# Learned estimates of DFT results (not calculations)

ordered Ga$_{0.125}$Al$_{1.875}$CS (C2) by ML-r2SCAN → hole polaron mass 1.55 m_e
Y$_2$InB$_2$ (P$\bar{6}$m2) by ML-r2SCAN → magnetic moment 0.001 μB/atom
La$_4$Pd$_{12}$Au (Im$\bar{3}$m) by ML-r2SCAN → cohesive energy with spin-orbit coupling 4.83 eV/atom
B2 DyAl by ML-r2SCAN → hydrostatic bulk modulus 68 GPa
Fe13O15 (P-1), at 300 K by ML-r2SCAN+U → lattice thermal conductivity in 100 nm grains 3.68 W/(m K)
elpasolite Cs$_2$NaErBr$_6$, Er on the Na site (Er$_{\mathrm{Na}}$), defect formation energy minimized over growth conditions by ML-r2SCAN+rVV10 with HSE06 band edges (remark: further charges may be stable) → formation energy with Fermi level at valence band top (charge +2) -7.30 eV
Hf2BeNi2TeS6 (I4/mmm) by ML-r2SCAN → cohesive energy 4.87 eV/atom
Rb$_2$BaPa$_2$S$_7$ (I4/mmm) by ML-r2SCAN+rVV10 shifted to the HSE06 gap → refractive index at 589 nm (across c) 2.57
NbRuGa (Cmcm) by ML-r2SCAN → elastic constant (C66) 98.2 GPa
Fr2NaSrCl5 (Cmc21) by ML-r2SCAN+rVV10 shifted to the HSE06 gap → birefringence at long wavelengths 0.0113
Fe$_6$SiCo$_2$ (Immm) by ML-r2SCAN → resistivity times mean free path along worst axis 13.8 ×10⁻¹⁶ Ω m²
VCr$_3$Pt$_{12}$ (P4/mmm) by ML-r2SCAN → reflectance (650 nm) 63.0 %
Ag9OsAu2 (P4/mmm) by ML-r2SCAN → resistivity times mean free path along best axis 12.8 ×10⁻¹⁶ Ω m²
MnLu$_3$O$_6$ (R$\bar{3}$) by ML-r2SCAN+U shifted to the HSE06 gap → refractive index at 589 nm (across c) 2.15
AlPO$_4$ (Cmcm), Na in an interstitial position (Na$_{\mathrm{i}}$) by ML-r2SCAN, against HSE06's band edges → defect's deepest level, from the nearer band edge 1.34 eV
LiBaSbS$_3$ (P$\bar{4}$m2) by ML-r2SCAN → estimated gap slope with log volume 2.10 eV
olivine Mg$_2$GeO$_4$, Ga substituting for Ge (Ga$_{\mathrm{Ge}}$), defect formation energy minimized over growth conditions by ML-r2SCAN with HSE06 band edges (remark: further charges may be stable) → formation energy with Fermi level at valence band top (charge -1) 3.62 eV
C$_{20}$H$_{12}$Cl$_4$Ru$_2$ (P2$_1$/c) by ML-r2SCAN + spin-orbit coupling → valence spin splitting 0.00 meV
K3CeNp3S8 (R-3m) by ML-r2SCAN+rVV10 → density 4.68 g/cm³
Mn$_2$VGa (Fm$\bar{3}$m) by ML-r2SCAN → absorption of a small sphere in water (400 to 700 nm) 12.1 μm²/μm³
LiO (P2$_1$/c) by ML-r2SCAN → vibrational free energy (100 K) 75.1 meV/atom
Ca$_6$O$_5$F$_7$ (P1) by ML-r2SCAN+U shifted to the HSE06 gap → refractive index at 589 nm 1.59
CaNiF$_6$ (R$\bar{3}$) by ML-r2SCAN+U → estimated least direct gap slope with log volume 0.16 eV
Pa-3 CoS2(100) on P63/mmc MoSe2(0001) by ML-r2SCAN+rVV10 → interface dipole 0.10 eV
MnZn$_3$ (Pm$\bar{3}$m) by ML-r2SCAN → size of the spin polarisation at Fermi level 0.2 %
InVSe$_2$ (P$\bar{6}$m2) by ML-r2SCAN+rVV10 → plasmonic quality −ε1/ε2 at 633 nm 0.07
ZnSb2F12 (P-1) by ML-r2SCAN+U+rVV10 → elastic constant (C33) 56 GPa
Ba$_3$Si$_8$Mg (P$\bar{3}$1m) by ML-r2SCAN → elastic constant (C13) 27 GPa
MgZr4Ni5 (P4/mmm) by ML-r2SCAN → absorption of a small sphere in water (400 to 700 nm) 16.2 μm²/μm³
Ca$_2$Ni$_4$SiP$_3$ (P4mm) by ML-r2SCAN → permittivity at 633 nm (ε1) 0.4
Au$_5$Al$_3$S$_2$ (Cmcm) by ML-r2SCAN → resistivity times mean free path 30.1 ×10⁻¹⁶ Ω m²
La$_4$PN$_3$ (Cc) by ML-r2SCAN shifted to the HSE06 gap → refractive index at 589 nm 3.29